Estimated by a model fitted to DFT

1. film of cubic CoGa (111) on hexagonal ThNi₂ (10-11): estimated r²SCAN+rVV10 work of separation 3.82 J/m^2
2. film of rhombohedral PdCoO₂ (0001) on tetragonal Pd₄Se (100): estimated r²SCAN+rVV10 work of separation 3.74 J/m^2
3. film of hexagonal Ru (0001) on cubic Ge (100): estimated r²SCAN+rVV10 (remark: this method failed a lab check: work of separation) work of separation 3 J/m^2
4. film of tetragonal Sn (100) on hexagonal Y₅Ge₃ (0001): estimated r²SCAN+rVV10 work of separation 1.93 J/m^2
5. film of tetragonal CuAu (110) on monoclinic Ir₄Si₅ (001): estimated r²SCAN+rVV10 work of separation 2.76 J/m^2
6. film of trigonal Ta₂N (10-10) on rhombohedral LaAlO₃ (10-14): estimated r²SCAN+rVV10 (remark: this method failed a lab check: work of separation) work of separation 1.9 J/m^2
7. Cmcm YSi(010) on P63mc GaN(0001)A: estimated r²SCAN+rVV10 (remark: this method failed a lab check: work of separation) work of separation 3.14 J/m^2
8. film of orthorhombic BaAg₂ (121) on hexagonal V₂GaC (0001): estimated r²SCAN+rVV10 work of separation 2.21 J/m^2
9. film of cubic TbMg (111) on rhombohedral La₄Ti₃O₁₂ (0001): estimated r²SCAN+rVV10 (remark: this method failed a lab check: work of separation) work of separation 2.09 J/m^2
10. P4/mbm Nb3B2(100) on P-3m1 CaCd2Sb2(10-11): estimated r²SCAN+rVV10 (remark: this method failed a lab check: work of separation) work of separation 2.01 J/m^2
11. film of hexagonal FeSn (10-10) on cubic ZrIr₃ (100): estimated r²SCAN+rVV10 work of separation 3.87 J/m^2
12. film of tetragonal RuO₂ (100) on cubic CoSi₂ (111): estimated r²SCAN+rVV10 work of separation 2.91 J/m^2
13. film of tetragonal Zr₃Te (101) on tetragonal Ba₂ZnN₂ (110): estimated r²SCAN+rVV10 (remark: this method failed a lab check: work of separation) work of separation 1.72 J/m^2
14. N-terminated antiperovskite-structured Ti₃AlN (001)/Cu (001) interface: estimated r²SCAN+rVV10 (remark: this method has passed no lab check, and failed one on pairs that react) work of separation 2.62 J/m^2
15. film of monoclinic NiPS₃ (001) on rhombohedral AgScO₂ (0001): estimated r²SCAN+rVV10 work of separation 0.96 J/m^2
16. film of hexagonal ScB₂ (10-11) on cubic CaF₂ (110): estimated r²SCAN+rVV10 (remark: this method failed a lab check: work of separation) work of separation 0.82 J/m^2